Surrogate-model predictions

## 4H-carborundum (space group P6₃mc), Bi_Si–Ti_Si complex
ML-predicted hybrid DFT (HSE06) results
binding energy (positive if they attract) (Bi_Si(-1) + Ti_Si(0) → Bi_Si–Ti_Si(-1)): 0.26 eV

## beta-gallia (space group C2/m), Mo atom occupying a Ga lattice site complexed with the vanadium interstitial
surrogate hybrid DFT (HSE06) results
binding energy (positive if they attract) (Mo_Ga(0) + vanadium_i(+1) → Mo_Ga–vanadium_i(+1)): 0.46 eV

## wurtzite GaN (space group P63mc), Cu on Ga's site next to Mn on Ga's site
ML-hybrid DFT (HSE06) results
binding energy (positive if they attract) (Cu_Ga(-2) + Mn_Ga(-1) → Cu_Ga–Mn_Ga(-3)): -0.88 eV

## m-hafnium dioxide, Mo_Hf–W_Hf complex
estimated hybrid DFT (HSE06) results
binding energy (positive if they attract) (Fermi level at the host's own trapped hole's level): -0.63 eV

## α-Al2O3 (space group R-3c), I on O's site next to Ta on Al's site
ML-predicted hybrid DFT (HSE06) results
binding energy (positive if they attract) (I_O(-1) + Ta_Al(-2) → I_O–Ta_Al(-3)): 1.89 eV

## alpha-quartz SiO2 (space group P3221), Br on O's site next to P on O's site
ML-predicted hybrid DFT (HSE06) results
binding energy (positive if they attract) (Br_O(+1) + P_O(+1) → Br_O–P_O(+2)): -0.16 eV

## m-zirconium oxide, I_O–V_Zr complex
estimated hybrid DFT (HSE06) results
binding energy (positive if they attract) (I_O(+1) + v_Zr(-4) → I_O–v_Zr(-3)): 3.31 eV

## hafnium zirconate (space group Pc), Fe_Zr–La_Zr complex, modeled as an ordered alloy
ML-hybrid DFT (HSE06) results
binding energy (positive if they attract) (between neutral defects): 0.65 eV

## hexagonal La2O3 (space group P-3m1), Cu on La's site next to Te on O's site
surrogate hybrid DFT (HSE06) results
binding energy (positive if they attract) (Cu_La(0) + Te_O(+6) → Cu_La–Te_O(+6)): 2.96 eV

## diamond cubic Si (space group Fd-3m), Pd on Si's site next to interstitial O
ML-estimated hybrid DFT (HSE06) results
binding energy (positive if they attract) (Fermi level at mid-gap): 0.57 eV

## antiferrodistortive strontium titanium oxide, Nb_Sr–Nᵢ complex
ML-estimated hybrid DFT (HSE06) results
binding energy (positive if they attract) (between neutral defects): 1.94 eV

## rutile SnO2 (space group P42/mnm), P on O's site next to Sr on Sn's site
ML-predicted hybrid DFT (HSE06) results
binding energy (positive if they attract) (P_O(+1) + Sr_Sn(-2) → P_O–Sr_Sn(-1)): 1.36 eV

## diamond-cubic germanium (space group Fd3̄m), Al_Ge–In_Ge complex
ML-predicted hybrid DFT (HSE06) results
binding energy (positive if they attract) (Fermi level at the conduction band's bottom): -0.64 eV

## h-boron nitride, Ca_B–Fe_B complex
surrogate hybrid DFT (HSE06) results
binding energy (positive if they attract) (Ca_B(-1) + Fe_B(0) → Ca_B–Fe_B(-1)): 0.62 eV